compound & method & remark & density [g/cm³] \\
\hline
amorphous Zr56Al24Si13Hf7 oxide & ML-r²SCAN+rVV10 & a learned potential made the glass & 4.94 \\
amorphous Sb–Te–Se (28 at.% Sb, 51 at.% Te and 21 at.% Se) & ML-r²SCAN+rVV10 & a learned potential made the glass & 5.67 \\
amorphous In47Sn35Ga12Hf6 oxide & ML-r²SCAN+rVV10 & a learned potential made the glass & 6.79 \\
amorphous In–Te–Se (16 at.% In, 38 at.% Te and 46 at.% Se) & ML-r²SCAN+rVV10 & a learned potential made the glass & 5.40 \\
amorphous zinc indium tin silicon oxide (In/(Zn+In+Sn+Si) = 0.1, Sn/(Zn+In+Sn+Si) = 0.1, Si/(Zn+In+Sn+Si) = 0.09) & ML-r²SCAN+rVV10 & a learned potential made the glass & 5.58 \\
amorphous W–Ni–Si–P (34 at.% W, 27 at.% Ni, 10 at.% Si and 29 at.% P) & ML-DFT-r2SCAN & a learned potential made the glass & 11.03 \\
amorphous Fe–Ta–Si (71 at.% Fe, 12 at.% Ta and 17 at.% Si) & ML-DFT-r2SCAN & a learned potential made the glass & 8.76 \\
amorphous niobium barium oxide (Ba/(Nb+Ba) = 0.16) & ML-r²SCAN+rVV10 & a learned potential made the glass & 4.51 \\
amorphous Zr51Cu15Ir34 & ML-DFT-r2SCAN & a learned potential made the glass & 10.90 \\
amorphous silicon boron barium germanium oxide (B/(Si+B+Ba+Ge) = 0.21, Ba/(Si+B+Ba+Ge) = 0.1, Ge/(Si+B+Ba+Ge) = 0.03) & ML-r²SCAN+rVV10 & a learned potential made the glass & 2.63 \\
amorphous hafnium aluminum oxide (Al/(Hf+Al) = 0.42) & ML-r²SCAN+rVV10 & a learned potential made the glass & 7.37 \\
amorphous As50In22Se28 & ML-r²SCAN+rVV10 & a learned potential made the glass & 5.31 \\